Predictions of a model fitted to DFT for possibly hypothetical materials

formula & space group & theory & predicted electronic band gap [eV] \\
\hline
GaAlMn & Cmcm, #63 & ML-r²SCAN & 0.00 \\